Machine-learning estimates.

an ML model of a dielectric-dependent hybrid + SOC predicts that the PbHf$_{0.5}$Ti$_{0.5}$O$_{3}$/La$_{0.5}$Y$_{0.5}$ScO$_{3}$ heterojunction (substrate: SrSnO$_{3}$(001)) (remark: this method failed a lab check) has a valence-band offset (PbHf$_{0.5}$Ti$_{0.5}$O$_{3}$ minus La$_{0.5}$Y$_{0.5}$ScO$_{3}$) of 0.96 eV.